ML estimates for known or invented materials (not calculations).

When Ba7Zr(LiO3)6 (space group P-1) is calculated with ML-DFT-r2SCAN, the mean electron effective mass is 1.6 m_e.
When Pt(111) on YF3(010) (β-YF3 structure) is calculated with ML-r2SCAN+rVV10 with HSE06 band edges, the electron barrier is 4.9 eV.